Surrogate-model predictions for real and hypothetical materials:

1. CuPt$_{2}$La$_{3}$ (space group R$\bar{3}$), Pt/La site exchange, charge: 0: ML-DFT-r2SCAN close anti-site pair energy 3.31 eV
2. RuNiFeV (space group Pmmm), Ru/V site exchange, charge: 0: ML-DFT-r2SCAN close anti-site pair energy 0.16 eV
3. TiMnLa$_{2}$S$_{6}$ (space group P2$_{1}$/c), Mn/Ti site exchange, charge: 0: ML-DFT-r2SCAN close anti-site pair energy 0.22 eV
4. ZnCa$_{2}$Ge$_{2}$Te$_{7}$ (space group P$\bar{4}$2$_{1}$m), Ge/Zn site exchange, charge: 0: ML-DFT-r2SCAN close anti-site pair energy 0.50 eV
5. Sc2Mn3Ni (space group C2/m), Mn and Sc on each other's sites, charge: 0: ML-DFT-r2SCAN close anti-site pair energy 1.22 eV
6. WZn$_{3}$ (space group Fm$\bar{3}$m), Zn/W site exchange, charge: 0: ML-DFT-r2SCAN close anti-site pair energy 1.31 eV
7. Cr$_{2}$Sc$_{2}$C$_{3}$ (space group C2/m), Cr/Sc site exchange, charge: 0: ML-DFT-r2SCAN close anti-site pair energy 2.34 eV
8. zirconium dioxide (ZrO$_{2}$) (space group C2/c), O/Zr site exchange, charge: 0: ML-r2SCAN+rVV10 close anti-site pair energy 10.59 eV
9. AuAg$_{3}$Ba$_{6}$ (space group P2$_{1}$/m), Ag/Au site exchange, charge: 0: ML-DFT-r2SCAN close anti-site pair energy -0.07 eV
10. Zn4SeS3 (space group P-43m), S and Se on each other's sites, charge: 0: ML-DFT-r2SCAN close anti-site pair energy -0.06 eV
11. SnPd$_{5}$Zr (space group P4/mmm), Pd/Zr site exchange, charge: 0: ML-DFT-r2SCAN close anti-site pair energy 2.30 eV
12. Co$_{2}$CaSi (space group P1), Ca/Si site exchange, charge: 0: ML-DFT-r2SCAN close anti-site pair energy 2.80 eV
13. CuV$_{3}$La$_{2}$ (space group P6$_{3}$/mmc), Cu/V site exchange, charge: 0: ML-DFT-r2SCAN close anti-site pair energy 0.18 eV
14. Pd$_{3}$Y$_{2}$Ge$_{5}$ (space group Ibam), Ge/Y site exchange, charge: 0: ML-DFT-r2SCAN close anti-site pair energy 2.50 eV
15. Rh$_{2}$PtSn$_{9}$MgY$_{2}$ (space group P4/nmm), Y/Sn site exchange, charge: 0: ML-DFT-r2SCAN close anti-site pair energy 1.24 eV
16. GaMgLi$_{2}$ (space group R$\bar{3}$m), Ga/Mg site exchange, charge: 0: ML-DFT-r2SCAN close anti-site pair energy 0.62 eV
17. AlCoLa (space group Pnma), Co/Al site exchange, charge: 0: ML-DFT-r2SCAN close anti-site pair energy 1.02 eV
18. Bi$_{3}$Pd$_{2}$ (space group P$\bar{3}$m1), Bi/Pd site exchange, charge: 0: ML-DFT-r2SCAN close anti-site pair energy 1.98 eV
19. PdBiAgS$_{3}$ (space group P2$_{1}$2$_{1}$2$_{1}$), Pd/Ag site exchange, charge: 0: ML-DFT-r2SCAN close anti-site pair energy 0.80 eV
20. NbPtCe (space group P2$_{1}$3), Pt/Nb site exchange, charge: 0: ML-DFT-r2SCAN close anti-site pair energy 1.29 eV
21. AlZn$_{2}$O$_{2}$As (space group Pmmn), Al/Zn site exchange, charge: 0: ML-DFT-r2SCAN close anti-site pair energy 1.54 eV
22. Cs2PdTe2 (space group C2/m), Pd and Te on each other's sites, charge: 0: ML-r2SCAN+rVV10 close anti-site pair energy 2.22 eV
23. C12H9InO6 (space group Pmc21), H and In on each other's sites, charge: 0: ML-DFT-r2SCAN close anti-site pair energy 2.35 eV
24. MgCuGe$_{3}$N$_{5}$ (space group P2$_{1}$/c), Mg/Ge site exchange, charge: 0: ML-DFT-r2SCAN close anti-site pair energy 1.20 eV